Surrogate-model predictions

a rhombohedral GeSb₂Te₄ (0001)/orthorhombic BaGeO₃ (001) stack was studied in ML-estimated r2SCAN+rVV10, where its work of separation equals 0.28 J/m².
a cubic LaCd (100)/A15 Cr₃Si (100) stack was studied in ML-estimated r2SCAN+rVV10, where its work of separation equals 2.95 J/m².
a NiAs-type RhTe (10-11)/triclinic Bi₄O₇ (100) stack was studied in ML-estimated r2SCAN+rVV10 (remark: this method failed a lab check: work of separation), where its work of separation equals 1.34 J/m².
I4/mcm W2B(001) on P42/mnm RuO2(101) was studied in ML-estimated r2SCAN+rVV10, where its work of separation equals 5.08 J/m².
a monoclinic MoO₂ (10-1)/orthorhombic IrGe (011) stack was studied in ML-estimated r2SCAN+rVV10, where its work of separation equals 0.95 J/m².
Within ML-estimated r2SCAN+rVV10, an orthorhombic BiInO₃ (100)/perovskite LaLuO₃ (100) stack is found to have a work of separation of 2.51 J/m².
a cubic Ir (110)/cubic GaP (111)A stack was studied in ML-estimated r2SCAN+rVV10 (remark: this method failed a lab check: work of separation), where its work of separation equals 3.34 J/m².
a cubic NaF (100)/rhombohedral RbLuSe₂ (11-20) stack was studied in ML-estimated r2SCAN+rVV10, where its work of separation equals 0.44 J/m².
Within ML-estimated r2SCAN+rVV10, a cubic V₃Sb (110)/hexagonal Dy (10-11) stack is found to have a work of separation of 3.35 J/m².
C2/m TaSb2(10-1) on R-3 BiI3(0001) was studied in ML-estimated r2SCAN+rVV10 (remark: this method failed a lab check: work of separation), where its work of separation equals 0.25 J/m².
Within ML-estimated r2SCAN+rVV10, a hexagonal Sr (10-11)/tetragonal GeO₂ (110) stack (remark: this method failed a lab check: work of separation) is found to have a work of separation of 2.22 J/m².
a rock-salt PaN (111)/hexagonal Nb₃Se₄ (11-20) stack was studied in ML-estimated r2SCAN+rVV10, where its work of separation equals 2.27 J/m².